- Cu5O4 (P4/mbm, No. 127): ML-r2SCAN+U modulus of rigidity (G) 21.1 GPa
- Ge4Se6Sn8Te3 (Cmcm, No. 63): ML-HSE06 hybrid DFT estimated electronic band gap 0.19 eV
- Bi2Pd8Te (C2/m, No. 12): ML-DFT (PBEsol) room-temperature resistivity 28.0 μΩ cm
- GeN8Pa3SnU3 (11-1) surface (C2, No. 5): ML-r2SCAN meta-GGA surface energy γ 1.24 J/m^2
- NaLaRe2O6 (R3): ML-HSE06 hybrid DFT estimated electronic band gap 2.50 eV
- Al2MgSn2 (P-3m1, No. 164): ML-r2SCAN+rVV10 K0 53 GPa
- La in Al at 550 K: ML-r2SCAN meta-GGA free energy of solute segregation to grain boundaries -1.81 eV
- a-B–Al–O–N (26.5 at.% B, 16.2 at.% Al, 43.5 at.% O and 13.7 at.% N): ML-r2SCAN+rVV10 (remark: a learned potential made the glass) density ρ 2.41 g cm⁻³
- InLa2Ni4Si3 (P-4m2, No. 115): ML-r2SCAN meta-GGA Drude plasma frequency 4.07 eV
- MgGeSe2 (P21/c), (12-1) surface: ML-r2SCAN meta-GGA ionization potential (IP) 5.27 eV
- Sc2Sb on an InAlAs2(001) substrate: ML-r2SCAN meta-GGA interfacial energy -0.58 J/m^2
- AuCNb2 (R-3m, No. 166), Au–C antisite pair, charge: 0: ML-r2SCAN meta-GGA site-exchange energy for two neighboring atoms 3.16 eV
- Ba4O12TeZr3 (100) surface (Im-3m, No. 229), from the bulk band edges: ML-HSE06 hybrid DFT ionization potential (IP) 3.72 eV
- Ba2ZnSb2(011) grown on BiSe2(10-1), lattice match 2: ML-r2SCAN+rVV10 with HSE06 band edges hole barrier from Ba2ZnSb2 into BiSe2 0.75 eV
- GaN channel with an a-In0.6Ta0.4O1.16N0.5 dielectric: ML-r2SCAN with hybrid band edges (remark: a learned potential made the glass; this method failed a lab check) electron barrier from GaN into In0.6Ta0.4O1.16N0.5 -0.46 eV
- PdPtSb4 (P21/c, No. 14): ML-r2SCAN+rVV10 estimated electronic band gap 0.00 eV